Surrogate-model predictions

| formula | theory | remark | W_sep [J/m^2] |
|---|---|---|---|
| hexagonal BaAg5 (10-10)/tetragonal lead chlorofluoride (001) junction | ML-r2SCAN+rVV10 | this method failed a lab check: work of separation | 0.86 |
| hexagonal LaZn5 (10-10)/tetragonal AgLaOS (001) junction | ML-r2SCAN+rVV10 | this method failed a lab check: work of separation | 2.18 |